Compound; Symmetry; Functional; CBM effective mass [m_e]
orthorhombic Ag2InF5; Pmm2, No. 25; ML-r2SCAN; 0.46
tetragonal RbPN2; I-42d, No. 122; ML-r2SCAN; 0.67
Sr6As2PBr3; C2/m; ML-r2SCAN+rVV10; 0.45
orthorhombic Rb2TlGaSb2; Ibam, No. 72; ML-r2SCAN+rVV10; 0.42
tetragonal InAl2As3; P-4m2, No. 115; ML-HSE06 with spin-orbit coupling where it matters, over all directions; 0.256
monoclinic C12H11IN2S; Cc, No. 9; ML-r2SCAN+rVV10; 6.1
monoclinic La2FeIrO6; P2, No. 3; ML-r2SCAN+U; 7.6
rhombohedral RbTlPb2Cl6; R3, No. 146; ML-r2SCAN+rVV10; 1.19
LiCsPdBr6; P-31c; ML-r2SCAN+rVV10; 7.7
monoclinic CaNi30FeO32; P2_1, No. 4; ML-r2SCAN+U; 1.32
monoclinic C5H6Y2O4; C2/c, No. 15; ML-r2SCAN+rVV10; 2.72
Rb2Sr3O6; C2/m; ML-r2SCAN; 0.82
orthorhombic CsNdTa2O7; Cmce, No. 64; ML-r2SCAN; 0.68
monoclinic Si8H14O10S2; P2_1, No. 4; ML-r2SCAN+rVV10; 2.46
NaHoSiO4; Pnma; ML-r2SCAN; 0.49
orthorhombic barium manganese fluoride; Cmcm, No. 63; ML-r2SCAN+U; 0.55